ML-r²SCAN predicts that Zr$_2$CuRu$_5$Te$_2$ (space group #127) has an interband ε2 (1.25 eV) of 27.